Estimated by a model fitted to DFT

## 4H-SiC, B on C's site next to In on Si's site
ML-HSE06 results
remark: shallow levels aren't counted
transition level above valence band (+1/0): 0.06 eV

## monoclinic HfO2, F_O-Mo_Hf complex
estimated HSE06 results
remark: shallow levels aren't counted
E(0/-2) − E_VBM: 5.22 eV

## beta-Ga2O3, Mg_Ga-Cr_i complex
surrogate HSE06 results
remark: shallow levels aren't counted
transition level above valence band (+1/0): 3.31 eV